Surrogate-model predictions.

[ML-r2SCAN with HSE06 band edges] Sr5Ge3/InAlAs2 (110) metal-semiconductor junction (remark: this method failed a lab check): Schottky barrier height for electrons = 0.47 eV
[ML-r2SCAN with HSE06 band edges] Pd2As on F-terminated diamond(001) (remark: this method failed a lab check): Schottky barrier height for electrons = 1.64 eV
[ML-r2SCAN with HSE06 band edges] Nb3Ga/GaN (10-10) metal-semiconductor junction (remark: this method failed a lab check): Schottky barrier height for electrons = 0.88 eV
[ML-r2SCAN with HSE06 band edges] CaSn3 on Ge(110) (remark: this method failed a lab check): Schottky barrier height for electrons = 0.65 eV
[ML-r2SCAN with HSE06 band edges] ZrRu on AlGaN2(0001) (remark: this method failed a lab check): Schottky barrier height for electrons = 1.23 eV
[ML-r2SCAN with HSE06 band edges] NiSb/GaN (0001) metal-semiconductor junction (remark: this method failed a lab check): Schottky barrier height for electrons = 0.79 eV
[ML-r2SCAN with HSE06 band edges] TiPdGe/SiGe (110) metal-semiconductor junction (remark: this method failed a lab check): Schottky barrier height for electrons = 0.63 eV
[ML-r2SCAN with HSE06 band edges] Nb3Ga2/diamond (111) metal-semiconductor junction (remark: this method failed a lab check): Schottky barrier height for electrons = 4.02 eV
[ML-r2SCAN with HSE06 band edges] YPt3/AlP (001) metal-semiconductor junction (remark: this method failed a lab check): Schottky barrier height for electrons = 0.67 eV
[ML-r2SCAN with HSE06 band edges] Sc3RuC4/ZnO (0001) metal-semiconductor junction (remark: this method failed a lab check): Schottky barrier height for electrons = -0.59 eV
[ML-r2SCAN with HSE06 band edges] Pd5In3/AlGaAs2 (001) metal-semiconductor junction (remark: this method failed a lab check): Schottky barrier height for electrons = 1.00 eV
[ML-r2SCAN with HSE06 band edges] ScRh3 on 3C-SiC(110) (remark: this method failed a lab check): Schottky barrier height for electrons = 0.61 eV